## GeMo₂N₄ [Cm, #8]
ML-r2SCAN results
resistivity scaling figure of merit ρλ for the best axis: 100 ×10⁻¹⁶ Ω m²

## Hf10AlBi6 [P-31m]
ML-r2SCAN results
ε2^inter(5 eV): 11.9

## MgGa₂S₄ (magnesium thiogallate) [I-4, #82]
ML-r²SCAN+rVV10 results
predicted derivative of the smallest direct gap with respect to ln V: -3.60 eV

## ZnOSi [Pnma, #62]
ML-r2SCAN results
Pugh's ductility index (B/G): 2.34

## Au-Bi compound Au₈Bi [I4/mmm, #139]
ML-r2SCAN results
ε2^inter(5 eV): 5.44

## Ca-Ru-Pt compound Ca₃RuPt₂ [P4/mmm, #123]
ML-r2SCAN results
ε2^inter(0.5 eV): 66

## InSiP₃ [Pnma, #62], S(P) defect, growth conditions giving the lowest defect formation energy
ML-r²SCAN with HSE06 band edges results
remark: further charges may be stable
formation energy at the VBM for charge state -1: 1.75 eV

## rhodium silicide/6H-SiC(000-1) interface
ML-r²SCAN with HSE06 band edges results
remark: this method failed a lab check
hole injection barrier: 1.62 eV

## BaGa2As2 [P2/m]
ML-r²SCANh results
average volume per atom: 26.1 Å³ per atom

## TlYTe₂ (thallium yttrium telluride) [R-3m, #166], 300 K
ML-r²SCAN+rVV10 results
median phonon MFP for thermal transport: 14.0 nm

## Nd₃Si₂O₈Br [P2₁, #4]
ML-r2SCAN results
Pugh's ductility index (B/G): 2.01

## K3TiV2Te6 [C2/m]
ML-r²SCAN+rVV10 results
average volume per atom: 29.8 Å³ per atom

## ScReRhGe (scandium rhenium rhodium germanide) [F-43m, #216]
ML-r2SCAN results
K: 197 GPa

## La4GaPTe2 [P2/m]
ML-r²SCAN+rVV10 results
volumetric mass density: 5.98 g/cm3

## Ba₃Ru₂P₄ (barium ruthenium phosphide) [C2/m, #12]
ML-r2SCAN results
ε2^inter(5 eV): 6.35

## Y3TiSi7 [Cmcm]
ML-r2SCAN results
elastic constant C66: 71.3 GPa